# Approximate values from a learned model for real and hypothetical materials (not simulated directly)

When a Ba3Rh/a-Al2O3 gate stack is calculated with ML-r2SCAN (remark: a learned potential made the glass; this method failed a lab check), the effective metal work function is 3.24 eV.
We ran ML-r2SCAN on a largely disordered LaPt/a-Al2O3 gate stack, interfacial oxygen 4.5 nm⁻² (remark: a learned potential made the glass; this method failed a lab check) and found that its effective metal work function is 3.39 eV.
We ran ML-r2SCAN on crystalline W3In on amorphous Al2O3 with 4.5 O/nm² between them (remark: a learned potential made the glass; this method failed a lab check) and found that its effective metal work function is 4.56 eV.
We ran ML-r2SCAN on a MoSb/a-Al2O3 gate stack (remark: a learned potential made the glass; this method failed a lab check) and found that its effective metal work function is 4.58 eV.
We ran ML-r2SCAN on a Pt3Bi/a-ZrO2 gate stack (remark: a learned potential made the glass; this method failed a lab check) and found that its effective metal work function is 4.58 eV.
When crystalline Mo3NbN4 on amorphous Al2O3 is calculated with ML-r2SCAN (remark: a learned potential made the glass; this method failed a lab check), the effective metal work function is 3.59 eV.
When a crystalline SrTi/a-ZrO2 gate stack is calculated with ML-r2SCAN (remark: a learned potential made the glass; this method failed a lab check), the effective metal work function is 3.52 eV.
We ran ML-r2SCAN on a LuTc/a-Al2O3 gate stack (remark: a learned potential made the glass; this method failed a lab check) and found that its effective metal work function is 3.45 eV.
When a Tc3Ir/a-SiO2 gate stack is calculated with ML-r2SCAN (remark: a learned potential made the glass; this method failed a lab check), the effective metal work function is 4.33 eV.
When a Ti3La/a-SiO2 gate stack is calculated with ML-r2SCAN (remark: a learned potential made the glass; this method failed a lab check), the effective metal work function is 3.16 eV.
We ran ML-r2SCAN on a crystalline HfTiC2/a-SiO2 gate stack (remark: a learned potential made the glass; this method failed a lab check) and found that its effective metal work function is 4.47 eV.
We ran ML-r2SCAN on a crystalline Zr3TiN4/a-ZrO2 gate stack (remark: a learned potential made the glass; this method failed a lab check) and found that its effective metal work function is 3.50 eV.